Rough figures, taken from calculations and perturbed at random

- SrTiO3, Sb atom at an interstitial site carrying total charge +5, tetragonal: approximate r2SCAN migration energy (in all three dimensions) 3.62 eV
- α-Al2O3, +3 state of Cr_i, unpaired electrons: 3: approximate r2SCAN (remark: 1 of the search's elastic bands or relaxations gave no result, which could hide a lower path) long-range migration barrier (along [0 0 1]) 3.48 eV
- La2O3 (space group P-3m1), bromine migration by the interstitial mechanism, hexagonal, charge -1: approximate HSE06 long-range migration barrier (within the (0 0 1) plane) 1.32 eV
- ZnS, 0 state of Zn-site Ti with an adjacent Zn vacancy, zinc-blende: approximate r2SCAN long-range migration barrier (in all three dimensions) 1.37 eV
- wurtzite GaN, interstitial Hf atom with charge +4: approximate HSE06 (remark: In r2SCAN a form with the displaced host atom further from the guest, or the host further rearranged, lies up to 0.2 eV below the lowest compact form) hopping barrier for long-range diffusion (within the (0 0 1) plane) 1.62 eV
- cubic BN, Si_B bound to a nearest-neighbour B vacancy in the -2 charge state: approximate r2SCAN migration energy (in all three dimensions) 3.94 eV
- Si, Ti on interstitial sites in charge state 0, diamond-cubic, unpaired electrons: 2: approximate HSE06 migration barrier (in all three dimensions) 1.19 eV
- WS2, diffusing Cl interstitials, q = -1, bulk 2H: approximate r2SCAN (remark: r2SCAN's barrier changed by -0.32 eV from the smaller supercell to the larger, so it may not be converged in the cell's size) migration enthalpy (within the (0 0 1) plane) 1.84 eV
- ZnSe (space group F-43m), interstitially diffusing Si in charge state +2, zinc-blende: approximate HSE06 migration enthalpy (in all three dimensions) 0.2 eV
- polar orthorhombic HfO2, +2 state of Ni_int, unpaired electrons: 2: approximate r2SCAN long-range migration barrier (along [0 0 1]) 2.26 eV
- zinc-blende CdTe, S interstitial carrying total charge 0: approximate HSE06 (remark: The final single points moved r2SCAN's barrier by +0.14 eV, so it depends on the k-points, or on which electronic state a run finds) migration barrier (in all three dimensions) 0.3 eV
- SiC, diffusing K interstitials in the +1 charge state, 4H: approximate r2SCAN (remark: r2SCAN's barrier changed by -0.42 eV from the smaller supercell to the larger, so it may not be converged in the cell's size; At the highest saddle the closed shell isn't the lowest electronic state) rate-limiting migration barrier (within the (0 0 1) plane) 2.32 eV
- C (space group Fd-3m), 0 state of Co_i, diamond-cubic, unpaired electrons: 1: approximate HSE06 migration energy (in all three dimensions) 0.44 eV
- Y2O3 (space group Ia-3), Zr migration by the vacancy mechanism, bixbyite, on Y's site, paired with a vacancy of Y, charge -2: approximate r2SCAN migration barrier (in all three dimensions) 3.48 eV
- ZnO, C atom at an interstitial site with charge +4, wurtzite: approximate r2SCAN migration enthalpy (within the (0 0 1) plane) 1.06 eV
- monoclinic ZrO2, Li interstitial in charge state +1: approximate HSE06 migration energy (within the (1 0 0) plane) 1.3 eV
- WSe2, mobile interstitial Cl, q = -1, bulk 2H: approximate HSE06 (remark: r2SCAN's barrier changed by -0.29 eV from the smaller supercell to the larger, so it may not be converged in the cell's size) long-range migration barrier (within the (0 0 1) plane) 1.5 eV
- Rh (space group Fm-3m), Ga migration by the vacancy mechanism, fcc, on Rh's site, paired with a vacancy of Rh: approximate r2SCAN hopping barrier for long-range diffusion (in all three dimensions) 1.77 eV